Learned estimates of DFT results (not first-principles results)

compound  symmetry  method  Q_LSP (−ε′/ε″) at 633 nm
Ca16Y8Sc7Al  #166  ML-DFT-r2SCAN  0.63
YMg8Cu4  I4/mmm  ML-DFT-r2SCAN  0.85
Y2Au6In  #164  ML-DFT-r2SCAN  0.91
ordered Si0.7Sn0.3  #12  ML-DFT-r2SCAN  0.03
Sr4Pd2Ga5  #10  ML-DFT-r2SCAN  0.58
Sr3AuIn3Si2  P-62m  ML-DFT-r2SCAN  0.11
MgPd7Cu4  #2  ML-DFT-r2SCAN  0.47
In2Co4BPd2  #99  ML-DFT-r2SCAN  0.28
La2Ca6Pt  #225  ML-DFT-r2SCAN  0.75
AgGaSc5  P4/mmm  ML-DFT-r2SCAN  0.24
SrNi4Al6  #187  ML-DFT-r2SCAN  0.48
MnPd5As  #123  ML-DFT-r2SCAN  0.10
La2TaRu2RhW2  #129  ML-DFT-r2SCAN  0.04
VCr2Fe9  #123  ML-DFT-r2SCAN  0.03
Ca2Fe3Zn4  C2/m  ML-DFT-r2SCAN  0.30
Hf2Au3Zn3  #47  ML-DFT-r2SCAN  0.24
Y6Zr2In  #71  ML-DFT-r2SCAN  0.16
SrCa4Zn  #123  ML-DFT-r2SCAN  1.76
LaAg6In4  #174  ML-DFT-r2SCAN  0.68
SrPd2Zn3  P4/mmm  ML-DFT-r2SCAN  1.19
Mn2Pd  #62  ML-DFT-r2SCAN  0.03
Nb6Pd16Ge7  #225  ML-DFT-r2SCAN  0.10
Mn4Pt15Ga  #123  ML-DFT-r2SCAN  0.06
Mn2GaCuIrRh7  #215  ML-DFT-r2SCAN  0.41
Ba8Pd2As  #2  ML-r2SCAN+rVV10  0.10
Sr3Ni7Zn2  #166  ML-DFT-r2SCAN  0.36
Mg5ZnCd  P4/mmm  ML-DFT-r2SCAN  1.59
Sc2Al2AgSnPd2  Pmn21  ML-DFT-r2SCAN  0.07
Ca2Mn4AuSi3  #166  ML-DFT-r2SCAN  0.02
Hf2RuCu  #123  ML-DFT-r2SCAN  0.04
Ni3Si2  Cmcm  ML-DFT-r2SCAN  0.12
La2Mg3Ni4Ge4  #99  ML-DFT-r2SCAN  0.09